compound  space group  theory  hole effective mass mp* [m₀]
Mg3Zn4CdP4N12  #9  ML-r2SCAN  1.8
La4Sc3AlO12  #14  ML-r2SCAN  2.8
Ba3YP3  #14  ML-r2SCAN+rVV10  3.2
ZrGe7F32  #217  ML-r2SCAN  29
Ba6TiO8  #225  ML-r2SCAN  1.4
SrMoTeO6  #163  ML-r2SCAN  2.9
MgZnMnF6  #163  ML-r2SCAN+U  14
Sc3Sb2PSe8S4  #73  ML-r2SCAN+rVV10  1.5
KXeF7  #198  ML-r2SCAN  19
KRaTiNbO6  #216  ML-r2SCAN  2.1
CrPtSeO6  #102  ML-r2SCAN+U  4
RbCO2F  #11  ML-r2SCAN  13
MgIn3AuS5  #112  ML-r2SCAN+rVV10  1.1
Pb2Bi2Te4S  #160  ML-r2SCAN+rVV10  0.29
ThSiO4  #230  ML-r2SCAN  1.9
KPrMgCdS4  #156  ML-r2SCAN  1.4